Rough figures, taken from calculations and perturbed at random

With approximate HSE06, we obtain for platinum substituting for silicon next to tin on the silicon site in silicon a transition level above valence band (0/-1) of 0.9 eV. Calculations on germanium migration by the interstitial mechanism in ZrSiO4 in I41/amd (zircon-type, charge +4) with approximate r2SCAN (remark: r2SCAN's barrier changed by +0.51 eV from the smaller supercell to the larger, so it may not be converged in the cell's size) yield a diffusion barrier (along [0 0 1]) of 1.58 eV.